These calculated values have been blurred a little, so none is exact.

The entry for a Σ13(134) CSL boundary in Rh with solute F placed interstitially at site no. 2 records the approximate r2SCAN (VASP, on a learned potential's structure, cutoff ev: 450, mesh ang: 32, semicore: True) GB segregation energy E$_{seg}$ per defect as -2.3 eV.
We consider a Σ3(111) grain boundary in Mo with its tight atom taken out, for which the approximate r2SCAN (Ansatz, on a learned potential's structure, mesh ang: 23) GB segregation energy E$_{seg}$ per defect is about -3.3 eV.
Within approximate r2SCAN (Ansatz, on a learned potential's structure, mesh ang: 32, spin orbit: True), the GB segregation energy E$_{seg}$ per defect for W Σ3(112) with O_i at GB site 1 comes to -1.50 eV.
At the approximate LDA (Quantum ESPRESSO, on a learned potential's structure, mesh ang: 32) level, the GB segregation energy E$_{seg}$ per defect for the Ru (10$\bar{1}$2) grain boundary with substitutional S at the tight site is about -1.92 eV.
This section concerns a (10$\bar{1}$1) grain boundary in Ru with interstitial C at site 2, whose GB segregation energy E$_{seg}$ per defect in approximate r2SCAN (Ansatz, on a learned potential's structure, mesh ang: 32) is about -0.79 eV.
The GB segregation energy E$_{seg}$ per defect for a Σ5(210) grain boundary in Mo with S in hole 1, according to approximate LDA (Quantum ESPRESSO, on a learned potential's structure), is about -2.36 eV.
For reference, the approximate LDA (VASP, on a learned potential's structure, grain ang: 14, mesh ang: 30, relaxed ang: 9) GB segregation energy E$_{seg}$ per defect for a Σ3(111) Mo bicrystal with C inserted at grain-boundary interstitial site 1 (2× supercell) is -2.66 eV.
The short answer is that the approximate r2SCAN (Ansatz, on a learned potential's structure, mesh ang: 32) GB segregation energy E$_{seg}$ per defect for a Σ19(116) grain boundary in W with S for its roomy atom is about -2.97 eV.
Note on the Ru (10$\bar{1}$4) grain boundary with substitutional F at the tight site: GB segregation energy E$_{seg}$ per defect with approximate r2SCAN is -2.62 eV.
The approximate HSE06 (Ansatz, on a learned potential's structure, coarse mesh) number for the GB segregation energy E$_{seg}$ per defect of a Σ5(310) grain boundary in Rh with B in hole 1 is -0.8 eV.
Q: What is the approximate r2SCAN GB segregation energy E$_{seg}$ per defect for a Σ3(112) grain boundary in Mo with C in hole 2? A: about -1.35 eV.
